Values estimated by a neural network (not first-principles results)

ML-r2SCAN+rVV10 gives a rhombohedral NaErS₂ (101̄4)/rhombohedral antimony triiodide (011̄2) stack (remark: this method failed a lab check) a work of separation W_sep of 0.34 J/m^2.

ML-r2SCAN+rVV10 gives a cubic lead fluoride (110)/hexagonal molybdenum diselenide (0001) stack, lattice match 2 (remark: this method failed a lab check) a work of separation W_sep of 0.29 J/m^2.

ML-r2SCAN+rVV10 gives a cubic aluminum phosphide (111)A/tetragonal copper dialuminide (110) stack (remark: this method failed a lab check) a work of separation W_sep of 1.90 J/m^2.

ML-r2SCAN+rVV10 predicts that a cubic copper niobium selenide (110)/orthorhombic barium carbonate (001) stack (remark: this method failed a lab check) has a work of separation W_sep of 0.66 J/m^2.

ML-r2SCAN+rVV10 gives a cubic vanadium (100)/cubic barium magnesium tungstate (110) stack, lattice match 2 (remark: this method failed a lab check) a work of separation W_sep of 1.99 J/m^2.

ML-r2SCAN+rVV10 gives an orthorhombic molybdenum trioxide (100)/orthorhombic silver(III) oxide (110) stack (remark: this method failed a lab check) a work of separation W_sep of 0.58 J/m^2.

ML-r2SCAN+rVV10 predicts that a tetragonal tantalum dioxide (100)/cubic aluminum antimonide (100) stack, lattice match 2 (remark: this method failed a lab check) has a work of separation W_sep of 1.19 J/m^2.

ML-r2SCAN+rVV10 predicts that a cubic scandium monosulfide (100)/cubic Mg₃NF₃ (100) stack, lattice match 2 (remark: this method failed a lab check) has a work of separation W_sep of 0.64 J/m^2.

ML-r2SCAN+rVV10 gives a monoclinic Cu₆Sn₅ (110)/rhombohedral gallium fluoride (011̄2) stack (remark: this method failed a lab check) a work of separation W_sep of 0.53 J/m^2.

ML-r2SCAN+rVV10 predicts that Pnma IrSi(010) on Fm-3m NaCl(100) (remark: this method failed a lab check) has a work of separation W_sep of 0.34 J/m^2.

ML-r2SCAN+rVV10 gives a hexagonal Ru₂B₃ (101̄0)/trigonal tin disulfide (0001) stack (remark: this method failed a lab check) a work of separation W_sep of 1.48 J/m^2.

ML-r2SCAN+rVV10 predicts that a cubic hafnium carbide (100)/cubic ScPt (110) stack (remark: this method failed a lab check) has a work of separation W_sep of 2.33 J/m^2.

ML-r2SCAN+rVV10 predicts that a cubic aluminum (111)/rhombohedral silver indium oxide (112̄0) stack (remark: this method failed a lab check) has a work of separation W_sep of 2.13 J/m^2.

ML-r2SCAN+rVV10 gives an orthorhombic zinc monoarsenide (010)/tungsten (110) (Im3̄m) stack (remark: this method failed a lab check) a work of separation W_sep of 2.86 J/m^2.

ML-r2SCAN+rVV10 gives a cubic sodium (100)/cubic calcium sulfide (100) stack (remark: this method failed a lab check) a work of separation W_sep of 0.33 J/m^2.

ML-r2SCAN+rVV10 predicts that a monoclinic germanium disulfide (001)/orthorhombic Sr₃As₄ (010) stack (remark: this method failed a lab check) has a work of separation W_sep of 0.49 J/m^2.

ML-r2SCAN+rVV10 gives a cubic cobalt (100)/orthorhombic InGaN₂ (010) [wurtzite (10-10)] stack (remark: this method failed a lab check) a work of separation W_sep of 2.55 J/m^2.

ML-r2SCAN+rVV10 gives a tetragonal tin (110)/rhombohedral RbYS₂ (101̄4) stack (remark: this method failed a lab check) a work of separation W_sep of 0.47 J/m^2.

ML-r2SCAN+rVV10 predicts that R-3 Mo3Te4(01-12) on P-43m Cu3TaS4(110) (remark: this method failed a lab check) has a work of separation W_sep of 0.60 J/m^2.

ML-r2SCAN+rVV10 predicts that a tetragonal potassium tetrachloroplatinate (001)/cubic magnesium stannide (110) stack (remark: this method failed a lab check) has a work of separation W_sep of 0.22 J/m^2.

ML-r2SCAN+rVV10 predicts that a tetragonal diplatinum silicide (100)/orthorhombic Li₂PdO₂ (001) stack (remark: this method failed a lab check) has a work of separation W_sep of 0.88 J/m^2.

ML-r2SCAN+rVV10 predicts that F-43m GaP(110) on P42/mnm TiO2(101) (remark: this method failed a lab check) has a work of separation W_sep of 0.66 J/m^2.

ML-r2SCAN+rVV10 predicts that a hexagonal titanium (0001)/rhombohedral Mo₃Te₄ (101̄1) stack (remark: this method failed a lab check) has a work of separation W_sep of 2.50 J/m^2.

ML-r2SCAN+rVV10 gives a cubic palladium (100)/cubic gold (111) stack (remark: this method failed a lab check) a work of separation W_sep of 3.14 J/m^2.

ML-r2SCAN+rVV10 predicts that a cubic lanthanum hafnate (110)/tetragonal HgCdTe₂ (112) [zincblende (110)] stack (remark: this method failed a lab check) has a work of separation W_sep of 0.37 J/m^2.

ML-r2SCAN+rVV10 gives a cubic Co₂MnSi (111)/cubic Pd₃Sn (111) stack (remark: this method failed a lab check) a work of separation W_sep of 3.52 J/m^2.

ML-r2SCAN+rVV10 predicts that Fm-3m HfN(100) on F-43m ZnS(110) (remark: this method failed a lab check) has a work of separation W_sep of 1.21 J/m^2.

ML-r2SCAN+rVV10 gives Pnma TiSi(001) on Pm-3m NbRh3(110) (remark: this method failed a lab check) a work of separation W_sep of 4.54 J/m^2.

ML-r2SCAN+rVV10 gives a cubic ZrRh₃ (100)/hexagonal boron nitride (0001) stack (remark: this method failed a lab check) a work of separation W_sep of 0.77 J/m^2.

ML-r2SCAN+rVV10 gives I4/mmm Ba2ZnN2(101) on Cmcm SnSe(010) (remark: this method failed a lab check) a work of separation W_sep of 0.79 J/m^2.

ML-r2SCAN+rVV10 gives a trigonal thulium oxysulfide (011̄1)/tetragonal InGaAs₂ (100) [zincblende (110)] stack (remark: this method failed a lab check) a work of separation W_sep of 0.53 J/m^2.

ML-r2SCAN+rVV10 gives an orthorhombic strontium hafnate (010)/orthorhombic iron diphosphide (010) stack, lattice match 2 (remark: this method failed a lab check) a work of separation W_sep of 0.95 J/m^2.